Predictions of a model fitted to DFT for materials that may not exist:

Within ML-r2SCAN, a dilute Nb solute in Ag in P63/mmc is found to have a heat of solution from its element of 1.8 eV. Within ML-r2SCAN, the (010) surface of K4Bi2O5 in Pnna is found to have an ionization potential of 4.0 eV. Within ML-r2SCAN, Al4Ti3Si2 in R-3m is found to have a bulk modulus of 122 GPa. O vacancy in Na2ZrSi3O9 in P63/m was studied in ML-r2SCAN with HSE06 band edges (remark: further charges may be stable), where its transition level above valence band (0/-1) equals 6.3 eV. melt-quenched amorphous C78H14P4Si4 (2.322 g/cm3) was studied in ML-r2SCAN+rVV10 (remark: a learned potential made the glass), where its Young's modulus equals 246 GPa. The (110) surface of TbMn4Al8 in I4/mmm was studied in ML-r2SCAN, where its work function equals 4.2 eV. Within ML-r2SCAN+rVV10, a (100)-oriented TlAlSc2Te5 surface in P-43m is found to have a surface energy of 0.4 J/m². Within ML-r2SCAN and r2SCAN+rVV10, gallium dibromide in Pnna is found to have an electronic permittivity of 4.0.